# Estimates from a network trained on simulations for known or invented materials

ML-r²SCAN+rVV10 run on amorphous Al48Hf31Ti21 oxide (remark: a learned potential made the glass) finished: elastic modulus (E) = 148 GPa
ML-DFT-r2SCAN run on MgZn11Ge (C2/m, monoclinic) finished: incompressibility = 78 GPa